Estimated by a model fitted to DFT

TiSi2(001) (Fddd) covered by TaAs2(20-1) (C2/m) by surrogate r2SCAN+rVV10 => interfacial work of separation 2.28 J m-2
SrZrO3(001) (Pnma) covered by Sc2Te3(001) (Fddd) by surrogate r2SCAN+rVV10 => interfacial work of separation 1.42 J m-2
YPt2(111) (Fd-3m) covered by Au(111) (Fm-3m) by surrogate r2SCAN+rVV10 => interfacial work of separation 3.41 J m-2
ZnO(10-10) (P6_3mc) covered by NbC(100) (Fm-3m) by surrogate r2SCAN+rVV10 (remark: this method failed a lab check: work of separation) => interfacial work of separation 1.42 J m-2
SrGa4(101) (I4/mmm) covered by Ta2N(11-2-1) (P-31m) by surrogate r2SCAN+rVV10 => interfacial work of separation 2.51 J m-2
CaPtO3(110) (Cmcm) covered by Nb3Au(110) (Pm-3n) by surrogate r2SCAN+rVV10 (remark: this method failed a lab check: work of separation) => interfacial work of separation 5.25 J m-2
Rb2Se(111) (Fm-3m) covered by SrTl(111) (Pm-3m) by surrogate r2SCAN+rVV10 (remark: this method failed a lab check: work of separation) => interfacial work of separation 0.68 J m-2
FePt(001) (P4/mmm) covered by Ti2C(100) (Fd-3m) by surrogate r2SCAN+rVV10 => interfacial work of separation 4.06 J m-2